Estimated by a model fitted to DFT

L12 CuAu₃(111)/tetragonal Mo₅Si₃(101) interface by surrogate r²SCAN+rVV10 → work of separation per unit area 3 J/m²
α-V₃S(100)/orthorhombic GeSe(100) interface by surrogate r²SCAN+rVV10 (remark: this method failed a lab check: work of separation) → work of separation per unit area 1.89 J/m²
hexagonal Nb₂GaC(10-10)/orthorhombic BaZnOS(110) interface by surrogate r²SCAN+rVV10 (remark: this method failed a lab check: work of separation) → work of separation per unit area 1.87 J/m²
MoC(10−11)/Sn(100) interface by surrogate r²SCAN+rVV10 (remark: this method has passed no lab check, and failed one on pairs that react) → interface separation energy 2.47 J/m²
fcc Pb(100)/hexagonal CdSe(10-10) interface by surrogate r²SCAN+rVV10 (remark: this method failed a lab check: work of separation) → work of separation per unit area 0.49 J/m²
Pm-3m SrTl(100) on P21/c As2S3(010) by surrogate r²SCAN+rVV10 (remark: this method failed a lab check: work of separation) → work of separation per unit area 1.66 J/m²
cubic CoSi₂(110)/fcc Pt(110) interface by surrogate r²SCAN+rVV10 → work of separation per unit area 4.62 J/m²
P-6m2 ZrTe(11-20) on I4/mmm Ca4Bi2O(001) by surrogate r²SCAN+rVV10 (remark: this method failed a lab check: work of separation) → work of separation per unit area 0.57 J/m²